rhombohedral Mg<sub>4</sub>TiPtO<sub>8</sub> [R-3m, No. 166] by ML-r2SCAN → density 5.18 g/cm³
monoclinic Ba<sub>5</sub>GaFe<sub>6</sub> [C2/m, No. 12] by ML-r2SCAN → reflectance (633 nm) 46.1 %
monoclinic SrBi<sub>2</sub>F<sub>8</sub> [C2/m, No. 12] by ML-r2SCAN → gap slope with pressure 8 meV/GPa
TmAu2 [I4/mmm] by ML-r2SCAN → Debye temperature 210 K
La2MnRuB (lanthanum manganese ruthenium boride) [P4/mmm] by ML-r2SCAN → interband ε2 (0.75 eV) 40.1
monoclinic C<sub>4</sub>HBr<sub>3</sub>N<sub>2</sub>O [P2<sub>1</sub>/c, No. 14] by ML-r2SCAN+rVV10 shifted to the HSE06 gap → Abbe number 17.0
triclinic Pd<sub>5</sub>Pt<sub>2</sub>Ag<sub>2</sub> [P-1, No. 2] by ML-r2SCAN → interband ε2 (0.75 eV) 78
monoclinic CsLaSiTeAsP<sub>2</sub> [C2/c, No. 15] by ML-r2SCAN → strongest infrared line's intensity 365 km/mol